Neural-network predictions:

- In4CdP4S in R3m: ML-r2SCAN and r2SCAN+rVV10 optical permittivity ε_opt 8.7
- SrO3 in R-3m: ML-HSE06 optical permittivity ε_opt 2.73
- Rb3Y3Nb2B4O17 in Pm: ML-r²SCAN optical permittivity ε_opt 3.29
- Cr4Be2Y4Cl2O13 in Cm: ML-r2SCAN and r2SCAN+rVV10 optical permittivity ε_opt 4.46
- In4Mg2K3CsS10 in R3m: ML-r²SCAN r2SCAN high-frequency relative permittivity 4.81
- Pb2Pa2O7 in P1: ML-r2SCANh optical permittivity ε_opt 4.92
- Pd2Sn2PrLa3O14 in Imma: ML-r²SCAN r2SCAN high-frequency relative permittivity 5.94
- Hf3WN6 in P-31c: ML-HSE06 optical permittivity ε_opt 9.1
- SrSiN2 in I-42d: ML-r²SCAN r2SCAN high-frequency relative permittivity 4.69
- Ni4Sr10Se3O23 in Pm-3: ML-HSE06 optical permittivity ε_opt 3.76
- MnBa2S3 in Cmcm: ML-r2SCAN and r2SCAN+rVV10 optical permittivity ε_opt 5.00
- B7AsP6 in R3: ML-HSE06 optical permittivity ε_opt 8.5
- GaZnON in Pmc21: ML-HSE06, on the structure from r2SCAN+rVV10 optical dielectric constant ε_∞ calculated with HSE06 4.53
- Mn4Y8Ba5O21 in I4/m: ML-HSE06, on the structure from r2SCAN+U optical dielectric constant ε_∞ calculated with HSE06 4.03
- Ru2Ba3O8 in P21: ML-r²SCAN optical permittivity ε_opt 5.49
- Al4InSe7 in Pmn21: ML-r²SCAN optical permittivity ε_opt 5.85
- Tl2MnMgCs2Ge2Te8 in P-1: ML-r2SCAN and r2SCAN+rVV10 optical permittivity ε_opt 7.84
- Hg6SrBa2F18 in C2/c: ML-HSE06 optical permittivity ε_opt 2.70
- W2Sr3O9 in C2: ML-HSE06, on the structure from r2SCAN+U optical permittivity ε_opt 3.89
- Ce2LiNa3O6 in P42: ML-HSE06 optical permittivity ε_opt 3.51
- BeY2GeN4 in Pc: ML-r2SCANh optical permittivity ε_opt 5.58
- ZnAg2GeS4 in Pc: ML-r²SCAN optical permittivity ε_opt 6.29
- GdSF in P4/nmm: ML-r²SCAN r2SCAN high-frequency relative permittivity 5.56
- CsFrSe3 in Cmc21: ML-r²SCAN r2SCAN high-frequency relative permittivity 4.52
- SnCs4Ge8 in P1: ML-r²SCAN r2SCAN high-frequency relative permittivity 6.43
- Hg3CdHf2Se8 in P21: ML-r²SCAN r2SCAN high-frequency relative permittivity 8.7
- TiIn4O8 in R3: ML-HSE06 optical permittivity ε_opt 4.35
- SWO4 in Cmmm: ML-PBEsol+U optical permittivity ε_opt 6.09
- Al2CuYS4 in I-42m: ML-HSE06 optical permittivity ε_opt 6.31
- ZrWMoO8 in R3: ML-r²SCAN optical permittivity ε_opt 3.86
- CdSr2GeTe4 in I-4: ML-r²SCAN r2SCAN high-frequency relative permittivity 8.2
- HPO2 in Pna21: ML-r²SCAN r2SCAN high-frequency relative permittivity 2.44